Machine-learning estimates (not first-principles results)

| Compound | Symmetry | Method | Remark | Result |
|---|---|---|---|---|
| In3 La3 Rh1 | C2/m, No. 12 | ML-r2SCAN meta-GGA | - | elastic stiffness C66 21.8 GPa |
| TaNb6W | P4/mmm | ML-r2SCAN meta-GGA | - | imaginary part of the interband dielectric function at 3 eV 19.2 |
| Zr(0001) on Mo2B(101) (CuAl2 structure) | - | ML-r2SCAN+rVV10 | this method failed a lab check | contact angle θ 0 ° |
| In0.8125Al0.1875P/MgS on GaAs(001) | - | ML-HSE06+SOC | - | estimated bandgap of In0.8125Al0.1875P 1.89 eV |